Every entry in this file is a machine-learned estimate of what the listed functional would return, not a calculated or measured result. Some random noise has been added.

If you need the segregation energy (best interface site versus semiconductor bulk, negative values favour pile-up) for one C atom in place of a host Ge atom at the Ge(001) face beneath a layer of PdSi (remark: an idealized interface), ML-estimated r2SCAN gives -1.0 eV.
For the minimum segregation energy (interface minus semiconductor interior, at the most favourable site) for a single N interstitial at the YGa6/Si(001) interface (remark: an idealized interface), the ML-estimated r2SCAN value is -2.72 eV.
The ML-estimated r2SCAN functional places the interfacial segregation energy for F at an interstitial site at the plane of contact between Lu3Si5 and Ge(110) (remark: an idealized interface) at -1.3 eV.
ML-estimated r2SCAN | an interface between CaSi (CrB type) and SiGe(001) containing the C interstitial (remark: an idealized interface) | energy of segregation (dopant at the optimal interface site minus dopant in the semiconductor) | about -1.5 eV
In the ML-estimated r2SCAN description of one Pd atom in an interstitial position at the junction of TaGe2 and Si(001) (remark: an idealized interface), the interfacial segregation energy is about -1.7 eV.
System: Nb at an interstitial site sitting between the Sb film and the SiGe(110) surface (remark: an idealized interface); functional: ML-estimated r2SCAN; segregation energy (energy change on moving the dopant from inside the semiconductor to its most stable interface site): -1.26 eV.
The segregation energy (minimum dopant energy over interface sites minus its energy within the semiconductor) that ML-estimated r2SCAN assigns to Y5Ge3 on Ge(111) with a substitutional Bi atom at the interface (remark: an idealized interface) is -1.5 eV.
The ML-estimated r2SCAN data give the segregation energy for interstitial Fe at the buried interface of CaPb3 (relaxed from COD 5910096)-covered Si(001) (remark: an idealized interface) as -1.8 eV.
The ML-estimated r2SCAN functional places the bulk-to-interface segregation energy for Be on a host lattice site at the Si(110) face beneath a layer of Ti3Pt5 (remark: an idealized interface) at -2.2 eV.
With ML-estimated r2SCAN, the interfacial segregation energy (energy at the preferred interface site, taking the semiconductor interior as zero) for an interface between V3Ge and Si(110) containing C at an interstitial site (remark: an idealized interface) is -1.9 eV.
In this work, the interface segregation energy (lowest-energy interface site minus semiconductor bulk site) for Pt at an interstitial site at the interface between Mg and Si(110) (remark: an idealized interface) at the ML-estimated r2SCAN level is -3.67 eV.
